Machine-learning estimates, not calculations

Compound & Functional & Remark & Work of interfacial separation [J/m2] \\
\hline
tetragonal Hf$_3$Te$_2$(001)/cubic FeCo(110) & surrogate r2SCAN+rVV10 & - & 1.04 \\
fcc Co(100)/fcc Pb(110) & surrogate r2SCAN+rVV10 & - & 2.33 \\
R-3 SbI3(10-11) on P21/c TaON(100) & surrogate r2SCAN+rVV10 & - & 0.55 \\
Pmmn TaNi3(001) on C2/m As2Te3(100) & surrogate r2SCAN+rVV10 & this method failed a lab check: work of separation & 1.98 \\
B2 ErMg(111)/orthorhombic ScGe$_2$(010) & surrogate r2SCAN+rVV10 & - & 2.78 \\
Pmmn TaNi3(010) on Im-3m Ta(111) & surrogate r2SCAN+rVV10 & - & 5.76 \\
hexagonal LiPd(10$\bar{1}$0)/hexagonal MoS$_2$(0001) & surrogate r2SCAN+rVV10 & this method failed a lab check: work of separation & 1.39 \\
TiSi2-type RuAl$_2$(001)/tetragonal CdAs$_2$(100) & surrogate r2SCAN+rVV10 & - & 1.74 \\